Formula  Space group  Functional  Refractive index n
orthorhombic CrInO$_{3}$  Pnma  ML-hybrid DFT (HSE06)  2.22